According to ML-r2SCAN meta-GGA, Zn3GaNi [Pm] has a modulus of rigidity (G) of 44.3 GPa.